Estimated by a model fitted to DFT

Calculations on the YbIn(110)/BiOBr(001) interface with surrogate r²SCAN+rVV10 (remark: this method failed a lab check: work of separation) yield a work of interfacial separation of 0.7 J/m².
With surrogate r²SCAN+rVV10, we obtain for the Ta₂Se₃(101̄)/NaErS₂(0001) interface (remark: this method failed a lab check: work of separation) a work of interfacial separation of 0.3 J/m².
With surrogate r²SCAN+rVV10, we obtain for the Ta₂N(0001)/BeO(0001)A interface (remark: this method failed a lab check: work of separation) a work of interfacial separation of 3.6 J/m².
Calculations on the RuAl(100)/CuGaS₂(110) interface with surrogate r²SCAN+rVV10 (remark: this method failed a lab check: work of separation) yield a work of interfacial separation of 3.3 J/m².
With surrogate r²SCAN+rVV10, we obtain for the Mn₂Au(001)/LiTl(111) interface a work of interfacial separation of 2 J/m².
With surrogate r²SCAN+rVV10, we obtain for P63/mcm Hf5Ge3(10-11) on Pm-3m CoGa(110) a work of interfacial separation of 3.1 J/m².
With surrogate r²SCAN+rVV10, we obtain for the MoB(001)/TaSe₃(101̄) interface a work of interfacial separation of 0.9 J/m².
Calculations on I4/mmm Ba2ZrO4(001) on I4/mmm Sr2TiO4(001) with surrogate r²SCAN+rVV10 yield a work of interfacial separation of 0.7 J/m².
With surrogate r²SCAN+rVV10, we obtain for the In(001)/ZrW₂(100) interface a work of interfacial separation of 3.3 J/m².
With surrogate r²SCAN+rVV10, we obtain for the LiGa(110)/Ni₃Si(110) interface a work of interfacial separation of 3.5 J/m².
With surrogate r²SCAN+rVV10, we obtain for K(110) on Ga2O3(11−20) (corundum structure) (remark: this method failed a lab check: a work of adhesion's change between two substrates) a work of separation (WoS) of 1.1 J/m².
Calculations on the BaHCl(001)/InP(100) interface with surrogate r²SCAN+rVV10 yield a work of interfacial separation of 0.5 J/m².
With surrogate r²SCAN+rVV10, we obtain for Pt(001) on top of W₂B(101) (remark: this method has passed no lab check, and failed one on pairs that react) a work of separation (WoS) of 5.7 J/m².
Calculations on the Pt₂Ge(101̄0)/AlF₃(0001) interface with surrogate r²SCAN+rVV10 (remark: this method failed a lab check: work of separation) yield a work of interfacial separation of 0.4 J/m².
Calculations on the AlGaN₂(010) [wurtzite (10-10)]/Sr₂Si(100) interface with surrogate r²SCAN+rVV10 yield a work of interfacial separation of 1.5 J/m².
With surrogate r²SCAN+rVV10, we obtain for P6/mmm ZrB2(0001) on Pm-3m NbRh3(110) a work of interfacial separation of 5.6 J/m².